{"formula": "PdSn3 contact on Si (111), with interfacial Ti", "xc": "ML-r2SCAN", "energy per unit interface area [J/m^2]": 0.4}
{"formula": "PdCoO2 contact on InAs (001)", "xc": "ML-r2SCAN", "energy per unit interface area [J/m^2]": -1.6}
{"formula": "Gd3Si5 on BP(001)", "xc": "ML-r2SCAN", "energy per unit interface area [J/m^2]": 0.6}
{"formula": "PtSi on GaN(000-1)", "xc": "ML-r2SCAN", "energy per unit interface area [J/m^2]": 1.1}
{"formula": "Sc5Si3 contact on ZnS (001)", "xc": "ML-r2SCAN", "energy per unit interface area [J/m^2]": -0.9}
{"formula": "Ta3Sn on InAs(001)", "xc": "ML-r2SCAN", "energy per unit interface area [J/m^2]": 0.6}
{"formula": "TaV2 contact on GaSb (001)", "xc": "ML-r2SCAN", "energy per unit interface area [J/m^2]": 0.6}
{"formula": "ScRu contact on GaN (000-1)", "xc": "ML-r2SCAN", "energy per unit interface area [J/m^2]": 0.8}
{"formula": "TiB on Ge(001)", "xc": "ML-r2SCAN", "energy per unit interface area [J/m^2]": 1.3}
{"formula": "AuZn contact on 3C-SiC (001)", "xc": "ML-r2SCAN", "energy per unit interface area [J/m^2]": 1.3}
{"formula": "Zr3Cu4Si2 contact on Si (111), with interfacial S", "xc": "ML-r2SCAN", "energy per unit interface area [J/m^2]": 0.1}
{"formula": "V3Pd on CdTe(110)", "xc": "ML-r2SCAN", "energy per unit interface area [J/m^2]": 1.0}
{"formula": "TiPt8 contact on ZnS (001)", "xc": "ML-r2SCAN", "energy per unit interface area [J/m^2]": 1.0}
{"formula": "VGe2 contact on ZnO (000-1)", "xc": "ML-r2SCAN", "energy per unit interface area [J/m^2]": 0.9}
{"formula": "W contact on BAs (110)", "xc": "ML-r2SCAN", "energy per unit interface area [J/m^2]": 2.1}
{"formula": "La contact on β-Ga2O3 (-201)", "xc": "ML-r2SCAN", "energy per unit interface area [J/m^2]": -6.5}
{"formula": "Ni3B contact on CdTe (001)", "xc": "ML-r2SCAN", "energy per unit interface area [J/m^2]": 1.3}
{"formula": "YNi contact on Si (111)", "xc": "ML-r2SCAN", "energy per unit interface area [J/m^2]": -1.0}
{"formula": "ScB2 on F-terminated diamond(001)", "xc": "ML-r2SCAN", "energy per unit interface area [J/m^2]": -2.3}
{"formula": "Re on GaN(000-1)", "xc": "ML-r2SCAN", "energy per unit interface area [J/m^2]": 2.1}
{"formula": "La5Si3 contact on ZnS (110)", "xc": "ML-r2SCAN", "energy per unit interface area [J/m^2]": -2.0}
{"formula": "ZrPd3 contact on GaP (110)", "xc": "ML-r2SCAN", "energy per unit interface area [J/m^2]": 1.0}
{"formula": "PdGe contact on AlN (000-1)", "xc": "ML-r2SCAN", "energy per unit interface area [J/m^2]": 2.0}
{"formula": "CaAl2 contact on AlGaN2 (10-10)", "xc": "ML-r2SCAN", "energy per unit interface area [J/m^2]": 0.7}